- trigonal Cs2RbK6P3 (cesium rubidium potassium phosphide) (P-3m1), (20-21) surface, from the bulk band edges: ML-r2SCAN ionization energy 1.73 eV
- rhombohedral AuSn2Se (gold tin selenide) (R-3m): ML-r2SCAN+rVV10 ħω_p 6.96 eV
- amorphous Y79Zr9Al7Hf5 oxynitride with 12% N: ML-r2SCAN+rVV10 (remark: a learned potential made the glass) density 5.26 g/cc
- monoclinic Ag-Ga compound Ag2Ga5 (C2/m): ML-r2SCAN ħω_p 7.48 eV
- a-Al2O3 with a crystalline Ta3V overlayer, with 2 O/nm² at the interface: ML-r2SCAN (remark: a learned potential made the glass; this method failed a lab check) Φ_m,eff 3.99 eV
- monoclinic KCuHgZrO4 (P2/m), nickel-for-copper substitution: an ML model of the study of a defect (r2SCAN, against HSE06's band edges) (remark: further charges may be stable) ΔH_f of the defect at E_F = E_VBM + E_g/2 in its most favorable growth limit 1.36 eV
- Mg0.125Cd0.875Se/In0.8125Al0.1875As0.6875Sb0.3125 heterojunction on GaSb(001): ML-HSE06 + SOC (remark: this method failed a lab check) CBO (second layer − the first layer) -0.04 eV
- glassy Ga8Ge54S38: ML-r2SCAN (remark: a learned potential made the glass) ε_s 19.4
- orthorhombic Mg2GaAlO5 (magnesium gallium aluminum oxide) (Ima2), (101) surface: ML-r2SCAN ionization energy 5.86 eV
- tetragonal K2PtCl4 (201)/rhombohedral Al2O3 (01-12), coincidence cell 3: ML-r2SCAN+rVV10 (remark: this method failed a lab check) work of separation 0.44 J/m2
- trigonal SrVSbO6 (P-31c): ML-r2SCAN predicted bandgap energy 2.07 eV
- CaSc4ZnSi4 (P-42m): ML-LDA K_0 85 GPa
- trigonal LaMnBr (lanthanum manganese bromide) (P-3m1): ML-r2SCAN predicted bandgap energy 0.00 eV
- amorphous As22Ga4S65Te9: ML-r2SCAN+D3 (remark: a learned potential made the glass) formation energy per atom (ΔE_f) -0.04 eV per atom
- Al0.3125In0.6875P/Al0.4375Ga0.5625As0.25Sb0.75 heterojunction on AlAs0.25Sb0.75(001): ML-HSE06 + SOC (remark: this method failed a lab check) VBO (first layer − the second layer) -0.67 eV
- rhombohedral BaHf2O2N2 (R-3c), (10-110) surface, from the bulk band edges: ML-r2SCAN ionization energy 3.84 eV